ML estimates for real and hypothetical materials (not calculations):

Sc2Ag3Sb3 (R-3m), (10-14) facet by ML-r²SCAN+rVV10 => surface energy 0.73 J/m2